Neural-network predictions for known or invented materials (not first-principles results).

ML-HSE gives a (1 1 1)-oriented K3Li6MnO9V3 surface (P1, #1) (from the bulk band edges) an ionization potential (IP) of 2.6 eV.
ML-r²SCAN predicts that ZnCd3B8Te4Se12 (P1) has an effective mass of electrons of 0.5 m_0.
ML-r2SCAN+rVV10 with HSE06 band edges predicts that monolayer ZrNCl on a Pd(111) electrode (remark: this method failed a lab check) has a ΦBn of 0.3 eV.
ML-r2SCAN+rVV10 with HSE06 band edges gives monolayer WSi2N4 on a PtTe2 electrode (remark: this method failed a lab check) a ΦBn of 1.4 eV.
ML-r2SCAN+rVV10 gives the (001) surface of Cs2SbH (Pnma) an ionization potential (IP) of 2.5 eV.
ML-r2SCAN+rVV10 gives AgGe4Te2 (P-3m1, #164) a predicted band-gap energy of 0.0 eV.
ML-r2SCAN+rVV10 gives tetragonal Ca4As2O(001) covered by cubic CsPbF3(100) (remark: this method failed a lab check) a work per unit area to separate the interface into two free surfaces of 1.0 J/m².
ML-r2SCAN+rVV10 with HSE06 band edges gives monolayer MoSe2 on a Tl(10-10) electrode (remark: this method failed a lab check) a ΦBn of 0.4 eV.
ML-r2SCAN with HSE06 band edges gives niobium on the indium site in BiInMnO5 (Pbam, #55) (remark: further charges may be stable) a transition level ε(0/1−) measured from the VBM of 2.3 eV.
ML-r2SCAN+rVV10 predicts that amorphous S0.51Te0.43Sb0.06 (remark: a learned potential made the glass) has a ρ of 4.3 g cm⁻³.
ML-r²SCAN gives a (1 1 0)-oriented Hf7O16Sn surface (I-4m2, #119) an ionization potential (IP) of 7.0 eV.
ML-r2SCAN+rVV10 on a learned potential's paths predicts that interstitial silicon diffusion in AsGaGe2Si4 (Pmm2, #25) (ion charge: 1, path: the easiest) has a migration barrier Em of 0.6 eV.
ML-HSE gives a (1 0 0)-oriented FeO4TlV surface (P21, #4) (from the bulk band edges) an ionization potential (IP) of 5.7 eV.
ML-r²SCAN predicts that an amorphous SiO2/HfO2 gate stack with 75% Na–25% Mg oxide dipole layer (remark: a learned potential made the glass; this method failed a lab check; the HfO2 is largely crystalline) has a threshold-voltage change (ΔVTH) of -1.32 V.
ML-r2SCAN with HSE06's shift gives amorphous Ge10Te57Se33 (remark: a learned potential made the glass; this method failed a lab check) a predicted Tauc gap energy ET of 0.7 eV.
ML-r2SCAN+D3 gives amorphous S0.85Al0.15 (remark: a learned potential made the glass) a predicted band gap Eg excluding band-tail states of 2.0 eV.
ML-r2SCAN+rVV10 gives F-43m ZnTe(100) on F-43m InP(110) (remark: this method failed a lab check) a work per unit area to separate the interface into two free surfaces of 0.8 J/m².
ML-r2SCAN with HSE06's shift gives amorphous zirconium scandium oxynitride (Zr0.84Sc0.16O0.98N0.627) (remark: a learned potential made the glass; this method failed a lab check) a predicted Tauc gap energy ET of 3.2 eV.
ML-r2SCAN+rVV10 predicts that F20MgN3O5P3 (Fmmm, #69) has a B0 of 20 GPa.
ML-GGA-PBEsol gives Tm2Co3Si5 (P-4n2) a rigidity modulus of 83 GPa.
ML-HSE gives a nitrogen-on-aluminum antisite defect in Al21Ga3In8N32 (I222, #23) (remark: further charges may be stable) a transition level ε(1+/0) measured from the VBM of 1.8 eV.
ML-r2SCAN+rVV10 gives P4/nmm LaSF(001) on Fd-3m Si(110), fit 3 (remark: this method failed a lab check) a work per unit area to separate the interface into two free surfaces of 1.0 J/m².
ML-r²SCAN predicts that GeV (C2/m, #12) has a heat of formation of -0.2 eV per atom.
ML-r2SCAN+rVV10 with HSE06 band edges gives hexagonal MnTe(11-20)/hexagonal WS2(0001) an Ev(MnTe) - Ev(WS2) of 0.4 eV.